ML-estimated stiffness coefficient C44 of Cu2MnGa is 81 GPa at RT.
ML-estimated elastic constant C44 (Na2As (space group P-62c)): 10.9 GPa